Compound, Space group, Case, Method, Result
LuYO₃, R3c, -, ML-r²SCAN, mh* 3.7 m_0
RhMoF6, Fm-3m, -, ML-r2SCAN+U, mh* 4.4 m_0
Gd₃NiMo₆RhO₂₅, P2₁/c, -, ML-r2SCAN+U, mh* 19.4 m_0
Li6CrAu3F18, C2/m, -, ML-r2SCAN+U, mh* 21.7 m_0
ZnGa(CN₂)N, P6₃mc, -, ML-r2SCAN+rVV10, mh* 1.53 m_0
CH6Br3CaP, P1, -, "ML-HSE06 with spin-orbit coupling where it matters, averaged at 300 K, over all directions", average hole effective mass (HSE06) 2.87 m_0
Cs₂KRuCl₆, R3̄m, -, ML-r2SCAN+rVV10, mh* 11.3 m_0
K₂BeFe₂F₁₀, P1̄, -, ML-r2SCAN+U, mh* 21.7 m_0
NiNb₂O₇, P2₁, -, ML-r2SCAN+U, mh* 4.5 m_0
Gd₂ZrGa₂O₈, C2, -, ML-r²SCAN, mh* 4.8 m_0
CsHfPS₅, P1̄, -, ML-r2SCAN+rVV10, mh* 3.09 m_0
K₂LaBrO₆, Fm3̄m, -, ML-r²SCAN, mh* 2.98 m_0
LiBaBSe₃, P2₁/c, -, ML-r²SCAN, mh* 0.87 m_0
scheelite EuVO₄, -, -, ML-r²SCAN, mh* 5.9 m_0
Sr2MgNb8VCrO20, P-1, -, ML-r2SCAN+U, mh* 5.9 m_0
CrMn₂(AsO₄)₃, P1̄, -, ML-r2SCAN+U, mh* 4.3 m_0
PbV5O12, P1, -, ML-r2SCAN+U, mh* 7.6 m_0
RhSbS, Pmn2₁, -, ML-r²SCAN, mh* 0.37 m_0
C₂GeS₃, Amm2, -, ML-r²SCAN, mh* 0.78 m_0
Sr₃WTe₅, I4̄, -, ML-r²SCAN, mh* 1.14 m_0
Mg₄TiN₄, Pm, -, "ML-r2SCAN, averaged at 300 K, over all directions", direction-averaged hole mass 2.24 m_0
Na4ThMo4O16, C2/c, -, ML-r²SCAN, mh* 12.8 m_0
SrCaP4O12, Pmc21, -, ML-r²SCAN, mh* 14.9 m_0
Sm₂Ge₂O₇, Fd3̄m, -, ML-r²SCAN, mh* 2.36 m_0
Ca₃Te₂Se, P6₃/mmc, -, ML-r2SCAN+rVV10, mh* 0.60 m_0
MnFe3F12, C2/c, -, ML-r2SCAN+U, mh* 7.1 m_0
Mg2InAsTe2, P3m1, carriers: holes, "ML-HSE06 with spin-orbit coupling where it matters, averaged at 300 K, over all directions", average hole effective mass (HSE06) 0.62 m_0
U₃Pt₃Sb₄, I4̄3d, -, ML-r²SCAN, mh* 4.2 m_0
LiMgFeO4, Cm, -, ML-r²SCAN, mh* 3.10 m_0
V₂OCl₈, C2/m, -, ML-r2SCAN+U+rVV10, mh* 4.6 m_0
Be₂GeON₂, Cmc2₁, -, ML-r²SCAN, mh* 1.36 m_0
VCrMoF₆, C2/c, -, ML-r2SCAN+U, mh* 20.1 m_0